Q: What does ML-DFT-r2SCAN give for Sr<sub>9</sub>In<sub>3</sub>CuRhW<sub>4</sub> [I4/mmm, #139]?
A: The width of the photon-energy range with hyperbolic dispersion is 0.000 eV.

Task: estimate the ML-DFT-r2SCAN result for CaBiMgO2(AsO4) [Pnma].
Answer: estimated SOC-corrected band gap 3.45 eV